Within ML-r2SCAN+rVV10, AgBTe2 (space group P-4m2) (calculated at 300 K) is found to have a frequency below which heat is carried (50%) of 41 cm-1. Within ML-r2SCAN+rVV10, Ti3IrS8 (space group R-3m) is found to have a rms Fermi velocity of 3.1 ×10⁵ m/s. MgCdSn2As4 (space group I-4) was studied in ML-hybrid DFT (HSE06), where its refractive index equals 3.3. Cu24Ge7Se (space group Imm2) was studied in ML-DFT (r2SCAN), where its interband ε2 (2 eV) equals 16. niobium(V) oxide (Nb2O5) (space group Cmcm) was studied in ML-DFT (r2SCAN), where its birefringence equals 0.20. Ba17Ca7Ga14P30 (space group P1) was studied in ML-r2SCAN+rVV10, where its vibrational free energy (100 K) equals 28 meV/atom. Within ML-hybrid DFT (HSE06), Sc2Se8Sn2Y3 (space group Fdd2) is found to have a density of 5.2 g/cm³. Within ML-DFT (r2SCAN), a neutral vacant oxygen site in EuFO4S (space group P2_1/c) (O-rich regime) is found to have a change of net moment of 1.1 μB. C10H18Cu3N4O16P4 (space group P-1) was studied in ML-r2SCAN+rVV10, where its hydrostatic bulk modulus equals 34 GPa. Within ML-r2SCAN+rVV10, C16H18O6 (space group P-1) is found to have an estimated gap slope with log volume of 1.6 eV. Within ML-DFT (r2SCAN), AgAl2F7 (space group P-1) is found to have a hole density of states mass of 20 m_e. a film of Fm-3m ScB12(100) on F-43m GaSb(110) was studied in ML-r2SCAN+rVV10, where its shortest distance across equals 2.1 Å.